Rough figures, taken from calculations and perturbed at random

approximate HSE06 gives an oxygen–zinc divacancy in zincite (ZnO) a binding energy (positive if they attract) (v_O(+2) + v_Zn(-2) → v_O–v_Zn(0)) of 2.5 eV.